# Machine-learning estimates (not calculations)

Crystal & Theory & Remark & Interfacial work of separation [J/m2] \\
\hline
bilayer Zn3Lu2S6 & ML-r2SCAN+rVV10 & this method failed a lab check & 0.402 \\
double-layer CrCu2Se4 & ML-r2SCAN+rVV10 & this method failed a lab check & 0.354 \\
double-layer Mo2PSe2 & ML-r2SCAN+rVV10 & this method failed a lab check & 0.377 \\
double-layer ThTe2 & ML-r2SCAN+rVV10 & this method failed a lab check & 0.255 \\
two-layer Cr2Te5 (bulk space group 15) & ML-r2SCAN+rVV10 & this method failed a lab check & 0.463 \\
double-layer TaFeTe3 & ML-r2SCAN+rVV10 & this method failed a lab check & 0.334 \\
double-layer ZrSeS & ML-r2SCAN+rVV10 & this method failed a lab check & 0.278 \\
double-layer Ti2PS2 & ML-r2SCAN+rVV10 & this method failed a lab check & 0.371 \\
double-layer HgCdSbBr & ML-r2SCAN+rVV10 & this method failed a lab check & 0.313 \\
double-layer AgSe & ML-r2SCAN+rVV10 & this method failed a lab check & 0.383 \\
bilayer LaTe & ML-r2SCAN+rVV10 & this method failed a lab check & 0.353 \\
bilayer NaZr2O4(OH) & ML-r2SCAN+rVV10 & this method failed a lab check & 0.487 \\